Machine-learning estimates, not calculations

ML-estimated HSE06 gives Zr occupying one Ga site in the first coordination shell of Si occupying one Zn site in crystalline InGaZnO4, with Ga and Zn ordered in rows a complex binding energy with E_F at the valence band's top of -0.45 eV. ML-predicted HSE06 predicts that tantalum substituting for boron beside tantalum at a boron site in c-BAs has a binding energy (positive if they attract) (between neutral defects) of 0.52 eV. ML-predicted HSE06 gives the Si_Ga-Li_i pair in hexagonal GaN a binding energy of the pair in charge state +2 of -0.5 eV. surrogate HSE06 gives Ba substituting for Si and Hf substituting for Si on neighbouring sites in α-quartz SiO2 a pair binding energy at total charge -2 of 0.23 eV. ML-HSE06 predicts that the Cd_Al substitutional defect with Ti on the Al sublattice as its nearest neighbour in wurtzite AlN (P63mc) has a binding energy (positive if they attract) (Cd_Al(-1) + Ti_Al(0) → Cd_Al–Ti_Al(-1)) of 0.15 eV. estimated HSE06 predicts that the nearest-neighbour configuration of substitutional Mn on the Hf site and the Al-on-Hf substitution in HfO2 (Pca21) has a neutral complex dissociation energy of 0.7 eV. surrogate HSE06 predicts that magnesium substituting for carbon next to a chlorine atom at an interstitial site in C (Fd-3m) has a pair binding energy at total charge 0 of 4.13 eV. surrogate HSE06 gives Si occupying one In site next to one P atom in place of a host O atom in cubic In2O3 a binding energy (positive if they attract) (Fermi level at the host's own trapped hole's level) of 0.28 eV. surrogate HSE06 predicts that one As atom in place of a host O atom immediately neighbouring Zn at a site normally held by Sc in bixbyite Sc2O3 has a binding energy (positive if they attract) (As_O(+3) + Zn_Sc(-1) → As_O–Zn_Sc(+2)) of 2.65 eV. ML-estimated HSE06 predicts that the Sc_Si substitutional defect and Zr at a site normally held by Si side by side in β-Si3N4 has a binding energy (positive if they attract) (Sc_Si(-1) + Zr_Si(-2) → Sc_Si–Zr_Si(-3)) of -0.76 eV. surrogate HSE06 predicts that a nearest-neighbor pair of W at a Zr site and N replacing an O atom in monoclinic ZrO2 (P21/c) has a stabilization energy of the pair in N_O(+5) + W_Zr(+2) → N_O–W_Zr(+7) of -1.51 eV. ML-HSE06 gives Y replacing a Zr atom paired with interstitial Co in HfZrO4 (Pc) (an ordered alloy) a complex binding energy, Y_Zr(-1) + Co_i(+2) → Y_Zr–Co_i(+1) of 0.46 eV.